Estimated by a model fitted to DFT

crystal  space group  system  method  binding energy (positive if they attract) (between neutral defects) [eV]
monoclinic HfO2  P21/c  Se on O's site next to interstitial Ni  ML-HSE06  0.61